Estimates for ideal, clean interfaces

ML-r2SCAN+rVV10 gives L10 MnPt(001)/B2 TiTc(100) a work of separation of 4.75 J/m².
ML-r2SCAN+rVV10 gives Cmcm Nb2B3(010) on Fm-3m Pt(100) a work of separation of 5.5 J/m².
ML-r2SCAN+rVV10 gives orthorhombic YF3(010)/orthorhombic Ag2SiO3(011) a work of separation of 0.74 J/m².
ML-r2SCAN+rVV10 gives orthorhombic HfSi(001)/cubic LiCl(100) (remark: this method failed a lab check: work of separation) a work of separation of 0.79 J/m².
ML-r2SCAN+rVV10 gives cubic TiW(110) [bcc (110)]/SiC(110) (F-43m) (remark: this method failed a lab check: work of separation) a work of separation of 5.12 J/m².
ML-r2SCAN+rVV10 gives hexagonal Zn(10-10)/fcc Au(111) a work of separation of 1.98 J/m².
ML-r2SCAN+rVV10 predicts that tetragonal TiH2(112)/cubic CaF2(111) (remark: this method failed a lab check: work of separation) has a work of separation of 0.68 J/m².
ML-r2SCAN+rVV10 predicts that C2/c ZrMo2O8(001) on P63mc InN(11-20) has a work of separation of 0.92 J/m².